According to ML-r2SCAN+rVV10, cubic scandium oxide (100) on top of cubic zirconium oxysulfide (110) (remark: this method failed a lab check) has an ideal work of separation (W_sep) of 1.80 J/m2.
According to ML-r2SCAN+rVV10, trigonal CaCd2Sb2(10-11) on top of trigonal BaMg2As2(0001) (remark: this method failed a lab check) has an ideal work of separation (W_sep) of 0.84 J/m2.
According to ML-r2SCAN+rVV10, monoclinic hafnium oxide (10-1) on top of tetragonal Si3Ge(112) [diamond structure (110)] (remark: this method failed a lab check) has an ideal work of separation (W_sep) of 1.58 J/m2.
At the ML-r2SCAN+rVV10 level, tetragonal BaNb7O9(001) on top of cubic Laves phase YPt2(111) (remark: this method failed a lab check) shows an ideal work of separation (W_sep) of 2.28 J/m2.
At the ML-r2SCAN+rVV10 level, cubic barium sulfide (100) on top of orthorhombic SrCaSi(001) (remark: this method failed a lab check) shows an ideal work of separation (W_sep) of 0.66 J/m2.
According to ML-r2SCAN+rVV10, bcc cesium(111) on top of trigonal magnesium bromide (0001) (remark: this method failed a lab check) has an ideal work of separation (W_sep) of 0.12 J/m2.
At the ML-r2SCAN+rVV10 level, I4/mcm Ta5Si3(110) on Pbcm CaNb2O4(010) (remark: this method failed a lab check) shows an ideal work of separation (W_sep) of 1.73 J/m2.
At the ML-r2SCAN+rVV10 level, orthorhombic indium monosulfide (010) on top of palmierite-type strontium orthovanadate (01-12) (remark: this method failed a lab check) shows an ideal work of separation (W_sep) of 0.91 J/m2.
At the ML-r2SCAN+rVV10 level, MoSi2-type TaNi2(001) on top of cubic barium zirconate (100) (remark: this method failed a lab check) shows an ideal work of separation (W_sep) of 2.01 J/m2.
According to ML-r2SCAN+rVV10, B1 sodium iodide (110) on top of rhombohedral RbErS2(10-11) (remark: this method failed a lab check) has an ideal work of separation (W_sep) of 0.39 J/m2.
According to ML-r2SCAN+rVV10, Fm-3m Al(111) on I-42d CdSiAs2(101) (remark: this method failed a lab check) has an ideal work of separation (W_sep) of 0.89 J/m2.
According to ML-r2SCAN+rVV10, Fm-3m LiF(100) on Pna21 MgSiN2(010) (remark: this method failed a lab check) has an ideal work of separation (W_sep) of 1.01 J/m2.
According to ML-r2SCAN+rVV10, P6422 TaSi2(10-11) on P42/mnm MnF2(110) (remark: this method failed a lab check) has an ideal work of separation (W_sep) of 0.89 J/m2.
At the ML-r2SCAN+rVV10 level, I41/amd In2S3(001) on P63mc ZnO(11-20) (remark: this method failed a lab check) shows an ideal work of separation (W_sep) of 1.19 J/m2.
At the ML-r2SCAN+rVV10 level, cubic ScPtSb(110) on top of B2 YAg(111) (remark: this method failed a lab check) shows an ideal work of separation (W_sep) of 2.37 J/m2.
At the ML-r2SCAN+rVV10 level, P-4m2 AlInP2(001) [zincblende (100)] on P4/nmm WO3(001) (remark: this method failed a lab check) shows an ideal work of separation (W_sep) of 0.66 J/m2.